Estimated by a model fitted to DFT

a film of monoclinic ScNbO$_4$(11-1) on M'-type GdTaO$_4$(11-1) was studied in ML-r2SCAN+rVV10, where its work of separation per unit area equals 2.16 J m⁻².

Within ML-r2SCAN+rVV10, a film of orthorhombic Zr$_3$AlN(021) on hexagonal Ho(10-10) is found to have a work of separation per unit area of 3.14 J m⁻².

Within ML-r2SCAN+rVV10, a film of Ni(001) on Ta-ended tungsten carbide-structured TaN(0001) (remark: this method has passed no lab check, and failed one on pairs that react) is found to have an interface separation energy of 6.16 J m⁻².

Within ML-r2SCAN+rVV10, a film of K(110) on TaSi$_2$(10−11) (remark: this method has passed no lab check, and failed one on pairs that react) is found to have an interface separation energy of 1.02 J m⁻².